CoS (cobaltous sulfide) (F$\bar{4}$3m, #216), (111)-oriented surface by ML-r2SCAN => VBM depth below vacuum 5.65 eV
BAlN$_{2}$ (Pmc2$_{1}$, #26), (010)-oriented surface by ML-r2SCAN => VBM depth below vacuum 5.88 eV
Ba$_{2}$RhH$_{5}$ (I4mm, #107), (110)-oriented surface by ML-r2SCAN => VBM depth below vacuum 2.52 eV
Ba$_{2}$MoO$_{4}$ (P2$_{1}$/c, #14), (001)-oriented surface by ML-r2SCAN => VBM depth below vacuum 1.44 eV
AlGeSiTe (P$\bar{3}$m1, #164), (01$\bar{1}$4)-oriented surface by ML-r2SCAN+rVV10 => VBM depth below vacuum 4.97 eV
CuMnF$_{6}$ (P$\bar{1}$, #2), (010)-oriented surface by ML-r2SCAN => VBM depth below vacuum 8.76 eV
CuPa$_{3}$O$_{8}$ (P2$_{1}$/m, #11), (100)-oriented surface by ML-r2SCAN+U+rVV10 => VBM depth below vacuum 5.67 eV
LuCrF$_{6}$ (R$\bar{3}$, #148), (01$\bar{1}$2)-oriented surface by ML-r2SCAN => VBM depth below vacuum 7.43 eV